Learned estimates of DFT results for known or invented materials (not calculations):

When Al on Sb's site in CsKLi4Sb2 (Pmm2) is calculated with ML-r²SCAN+rVV10 with HSE06 band edges (remark: further charges may be stable), the (0/-1) defect level above the top of the valence band is 0.8 eV. We ran ML-r²SCAN with HSE06 band edges on the platinum monogermanide–N-terminated diamond(001) interface (remark: this method failed a lab check) and found that its n-type barrier height is 3.3 eV. We ran ML-r2SCAN on BaMg11Ag intermetallic (C2/m, No. 12) and found that its predicted energy band gap is 0.0 eV. When the Pt3Sn(111)/zircon-structured yttrium orthovanadate (100) interface is calculated with ML-r²SCAN+rVV10 with HSE06 band edges, the n-type barrier height is 0.7 eV. We ran ML-r²SCAN with HSE06 band edges on nickel at an interstitial site in AgCuAl2S4 (silver copper aluminum sulfide) (I-42m, No. 121) (at the allowed chemical potentials that minimize its formation energy) (remark: further charges may be stable) and found that its defect formation energy E^f for a mid-gap Fermi level is 1.8 eV. We ran ML-r2SCAN on Ca3SiO5 (P6_3mc, No. 186) and found that its formation enthalpy is -3.2 eV/atom. When Ag alloyed with Sn (T = 400 K) is calculated with ML-r2SCAN, the GB segregation free energy is -0.2 eV. We ran ML-r²SCAN+rVV10 on the (100) surface of Na2HfSe3 (sodium hafnium selenide) (Pnma, No. 62) and found that its ionization potential is 4.4 eV. We ran ML-r2SCAN on Dy(OH)2Cl (C2/m, No. 12) and found that its effective mass of electrons is 0.9 m_e. When a scandium atom occupying a rubidium lattice site in Fr8Rb6Pb9Au10 intermetallic (P-4, No. 81) is calculated with ML-HSE06 (remark: further charges may be stable), the (0/-1) defect level above the top of the valence band is 1.1 eV. When the rubidium chloride (100)/cuprous oxide (110) heterojunction is calculated with ML-r²SCAN+rVV10 with HSE06 band edges, the valence band offset ΔE_v (positive if lower in Cu2O) is -3.4 eV. When Y3IrPd2 intermetallic (Cmmm, No. 65) is calculated with ML-r2SCAN, the predicted energy band gap is 0.0 eV.